A fitted model's guesses for possibly hypothetical materials (not calculations):

SnMnZn₂Cu₂O₆ (P1̄); ML-r2SCAN+U; shear modulus of elasticity 38.5 GPa
Mg3FeGe2O8 (P21/c); ML-r2SCAN+U; shear modulus of elasticity 66 GPa
Ir₅Fe₁₅Al₂Ti₃ (P3m1); ML-r2SCAN meta-GGA; shear modulus of elasticity 82 GPa
CrNb₃P₆O₂₄ (R3); ML-r2SCAN+U; shear modulus of elasticity 45.4 GPa
Ni₈Si (I4/mmm); ML-DFT (PBEsol); shear modulus of elasticity 102 GPa
HfMgY₂Se₆ (P2₁/c); ML-r2SCAN+rVV10; shear modulus of elasticity 33.1 GPa
Gd₂SeS₂ (C2/c); ML-r2SCAN+rVV10; shear modulus of elasticity 29.6 GPa
AlIn₂Y₃ (P4/mmm); ML-r2SCAN meta-GGA; shear modulus of elasticity 28.8 GPa